Surrogate-model predictions for real and hypothetical materials (not calculations):

Calculations on a (110) slab of tetragonal La2AsO2 [#129] with ML-r²SCAN+rVV10 yield a work function of 2.79 eV.

With ML-r2SCAN meta-GGA, we obtain for a (101) slab of tetragonal Co2MoAl [#123] a work function of 4.41 eV.

Calculations on a (112) slab of tetragonal AuAg3 [#139] with ML-r2SCAN meta-GGA yield a work function of 4.58 eV.

With ML-r2SCAN meta-GGA, we obtain for a (001) slab of tetragonal ScNb2Si2 [#127] a work function of 3.51 eV.

Calculations on the (100) surface of Y3Cu9Al2 [Immm] with ML-r2SCAN meta-GGA yield a work function of 3.89 eV.

With ML-r2SCAN meta-GGA, we obtain for the (10-10) surface of LaNiIn [P-62m] a work function of 2.76 eV.

Calculations on a (0001) slab of trigonal LaMg2Hg3 [#164] with ML-DFT-LDA yield a work function of 3.95 eV.

Calculations on a (100) slab of cubic Y4Hf8Al3Au15 [#220] with ML-r2SCAN meta-GGA yield a work function of 4.06 eV.